Machine-learning estimates, not calculations

compound; symmetry; system; method; remark; result
HfO2; P21/c; As_i^+5, monoclinic; ML-estimated r2SCAN; -; migration enthalpy 2.83 eV
4H-SiC; -; P_C-Zn_C complex; ML-HSE06; shallow levels aren't counted; ε(+2/+1) referenced to the valence band edge 0.34 eV
cubic CaF2; -; Sc_Ca-Si_Ca complex; ML-predicted HSE06; shallow levels aren't counted; thermodynamic +3/+1 level above the valence band 6.12 eV
C; Fd-3m; Ni atom occupying a C site paired with a V_C vacancy; estimated HSE06; -; complex binding energy with E_F at mid-gap 8.56 eV
molybdenite (MoS2); P63/mmc; aluminum atom occupying a molybdenum site next to an extra, interstitial potassium atom; surrogate HSE06; -; binding energy for all-neutral constituents 2.08 eV
α-Al2O3; -; nearest-neighbour configuration of an interstitial Co atom and the Hf_Al substitutional defect; ML-HSE06; shallow levels aren't counted; ε(+3/+2) − E_V 2.68 eV
beta-Ga2O3; -; Mo-on-Ga substitution and Be on the Ga sublattice side by side; ML-HSE06; -; binding energy (positive if they attract) (Be_Ga(-1) + Mo_Ga(0) → Be_Ga–Mo_Ga(-1)) 0.09 eV
wurtzite GaN; P63mc; first-neighbour pair formed by interstitial Ga and C on the Ga sublattice; ML-estimated HSE06; -; binding energy with pair and constituents neutral 4.29 eV
Y3Al5O12; Ia-3d; +4 state of the Ru interstitial, garnet; ML-r2SCAN; -; migration energy 1.51 eV
zinc-blende GaAs; F-43m; vacancy of As next to interstitial Li; ML-estimated HSE06; -; pair binding energy at total charge +2 0.24 eV
diamond cubic Si; Fd-3m; vacancy of Si next to interstitial N; ML-HSE06; -; binding energy (positive if they attract) (Fermi level at the valence band's top) 2.38 eV
HfZrO4; Pc; P_Hf substitution beside Be substituting for Hf, an ordered alloy; estimated HSE06; shallow levels aren't counted; transition level above valence band (-1/-3) 4.52 eV
wurtzite AlN; P63mc; Ca on the Al sublattice and the Mn_i defect on neighbouring sites; surrogate HSE06; -; charge-neutral pair binding energy 3.21 eV
cubic Sc2O3; #206; vanadium interstitial paired with Al on the Sc site; estimated HSE06 hybrid DFT; -; complex binding energy for (Al_Sc-vanadium_i)^•• from Al_Sc^× + vanadium_i^•• (positive = bound) 0.59 eV
Si2N2O; -; -1 state of diffusing Al interstitials, orthorhombic; surrogate HSE06; -; migration enthalpy 1.31 eV
zinc-blende CdTe; -; Zr(i) in charge state 0; ML-estimated r2SCAN; -; kinetic barrier to long-range diffusion 1.09 eV